Surrogate-model predictions

Calculations on a pair made of C at an interstitial site and P on the Se site in 2H-WSe2 with ML-estimated HSE06 yield a binding energy (positive if they attract) (Fermi level at the conduction band's bottom) of 0.7 eV.
Calculations on vacancy-mediated F diffusion on the O sublattice in rutile TiO2 (P42/mnm) (q = +3) with surrogate r2SCAN yield a migration barrier of 0.92 eV.
Calculations on a pair made of Cu at an interstitial site and Hf on the Ce site in ceria (CeO2) (Fm-3m) with estimated HSE06 (remark: shallow levels aren't counted) yield a transition level below conduction band (+3/+2) of 2.93 eV.
With surrogate HSE06, we obtain for a pair made of Si on the Al site and S on the O site in α-Al2O3 a binding energy (positive if they attract) (Fermi level at mid-gap) of 0.29 eV.
Calculations on Ca migration by the vacancy mechanism in GaSb (F-43m) (zinc-blende, on Ga's site, paired with a vacancy of Ga, charge -2) with surrogate r2SCAN yield a migration barrier of 2 eV.
Calculations on interstitial Co next to interstitial Cr in wurtzite AlN (P63mc) with ML-HSE06 (remark: shallow levels aren't counted) yield a transition level above valence band (0/-1) of 5.1 eV.
Calculations on a pair made of interstitial O and W on the Hf site in ferroelectric orthorhombic HfO2 with surrogate HSE06 yield a binding energy (positive if they attract) (W_Hf(+2) + O_i(0) → W_Hf–O_i(+2)) of 0.06 eV.
With surrogate HSE06, we obtain for a pair made of O at an interstitial site and Pd on the Si site in 3C-SiC (remark: shallow levels aren't counted) a transition level above valence band (-1/-2) of 2.07 eV.